the KNbO$_{3}$/Ba$_{0.5}$Sr$_{0.5}$Hf$_{0.25}$Sn$_{0.75}$O$_{3}$ heterojunction grown on PrScO$_{3}$(001) was studied in an ML model of a dielectric-dependent hybrid + SOC (remark: this method failed a lab check), where its ΔE$_{v}$ (KNbO$_{3}$ relative to Ba$_{0.5}$Sr$_{0.5}$Hf$_{0.25}$Sn$_{0.75}$O$_{3}$) equals 0.7 eV.
BiGaO3/NaTaO3 on LaScO3(001) was studied in an ML model of a dielectric-dependent hybrid + SOC (remark: this method failed a lab check), where its ΔE$_{v}$ (BiGaO$_{3}$ relative to NaTaO$_{3}$) equals 0.8 eV.
Within an ML model of a dielectric-dependent hybrid + SOC, the Ba$_{0.5}$Sr$_{0.5}$Sn$_{0.25}$Ge$_{0.75}$O$_{3}$/CaHfO$_{3}$ heterojunction grown on PrScO$_{3}$(001) (remark: this method failed a lab check) is found to have a ΔE$_{v}$ (Ba$_{0.5}$Sr$_{0.5}$Sn$_{0.25}$Ge$_{0.75}$O$_{3}$ relative to CaHfO$_{3}$) of 0.4 eV.
Within an ML model of a dielectric-dependent hybrid + SOC, β-Al0.5In0.25Ga1.25O3/β-Al0.75Ga1.25O3 on β-Al0.25In0.25Ga1.5O3(010) (remark: this method failed a lab check) is found to have a ΔE$_{v}$ (β-Al$_{0.5}$In$_{0.25}$Ga$_{1.25}$O$_{3}$ relative to β-Al$_{0.75}$Ga$_{1.25}$O$_{3}$) of 0.1 eV.
the KTa$_{0.5}$Sb$_{0.5}$O$_{3}$/K$_{0.5}$Ag$_{0.5}$NbO$_{3}$ heterojunction grown on KTaO$_{3}$(001) was studied in an ML model of a dielectric-dependent hybrid + SOC (remark: this method failed a lab check), where its ΔE$_{v}$ (KTa$_{0.5}$Sb$_{0.5}$O$_{3}$ relative to K$_{0.5}$Ag$_{0.5}$NbO$_{3}$) equals -0.8 eV.
Within an ML model of a dielectric-dependent hybrid + SOC, YAl0.5Sc0.5O3/KNb0.5Sb0.5O3 on Sr0.5Ca0.5HfO3(001) (remark: this method failed a lab check) is found to have a ΔE$_{v}$ (YAl$_{0.5}$Sc$_{0.5}$O$_{3}$ relative to KNb$_{0.5}$Sb$_{0.5}$O$_{3}$) of 0.1 eV.
the YScO$_{3}$/BaTiO$_{3}$ heterojunction grown on PrScO$_{3}$(001) was studied in an ML model of a dielectric-dependent hybrid + SOC (remark: this method failed a lab check), where its ΔE$_{v}$ (YScO$_{3}$ relative to BaTiO$_{3}$) equals -0.3 eV.
the Sr$_{0.5}$Pb$_{0.5}$SnO$_{3}$/LaSc$_{0.25}$In$_{0.75}$O$_{3}$ heterojunction grown on LaAl$_{0.75}$Ga$_{0.25}$O$_{3}$(001) was studied in an ML model of a dielectric-dependent hybrid + SOC (remark: this method failed a lab check), where its ΔE$_{v}$ (Sr$_{0.5}$Pb$_{0.5}$SnO$_{3}$ relative to LaSc$_{0.25}$In$_{0.75}$O$_{3}$) equals 0.4 eV.
the β-Al$_{1.25}$In$_{0.5}$Ga$_{0.25}$O$_{3}$/β-AlIn$_{0.5}$Ga$_{0.5}$O$_{3}$ heterojunction grown on β-Al$_{0.25}$In$_{0.25}$Ga$_{1.5}$O$_{3}$(001) was studied in an ML model of a dielectric-dependent hybrid + SOC (remark: this method failed a lab check), where its ΔE$_{v}$ (β-Al$_{1.25}$In$_{0.5}$Ga$_{0.25}$O$_{3}$ relative to β-AlIn$_{0.5}$Ga$_{0.5}$O$_{3}$) equals -0.1 eV.
the Ba$_{0.5}$Pb$_{0.5}$ZrO$_{3}$/AgNbO$_{3}$ heterojunction grown on LaScO$_{3}$(001) was studied in an ML model of a dielectric-dependent hybrid + SOC (remark: this method failed a lab check), where its ΔE$_{v}$ (Ba$_{0.5}$Pb$_{0.5}$ZrO$_{3}$ relative to AgNbO$_{3}$) equals -0.2 eV.
the β-AlGaO$_{3}$/β-Ga$_{2}$O$_{3}$ heterojunction grown on β-AlIn$_{0.25}$Ga$_{0.75}$O$_{3}$(010) was studied in an ML model of a dielectric-dependent hybrid + SOC (remark: this method failed a lab check), where its ΔE$_{v}$ (β-AlGaO$_{3}$ relative to β-Ga$_{2}$O$_{3}$) equals 0.0 eV.
the β-AlIn$_{0.5}$Ga$_{0.5}$O$_{3}$/β-Al$_{1.5}$In$_{0.25}$Ga$_{0.25}$O$_{3}$ heterojunction grown on β-Ga$_{2}$O$_{3}$($\bar{2}$01) was studied in an ML model of a dielectric-dependent hybrid + SOC (remark: this method failed a lab check), where its ΔE$_{v}$ (β-AlIn$_{0.5}$Ga$_{0.5}$O$_{3}$ relative to β-Al$_{1.5}$In$_{0.25}$Ga$_{0.25}$O$_{3}$) equals 0.4 eV.